Machine-learning estimates, not calculations

* film of I4/mmm HfH2(112) on I-42d ZnCN2(110): estimated r2SCAN+rVV10 (remark: this method failed a lab check: work of separation) W_sep 1.29 J/m2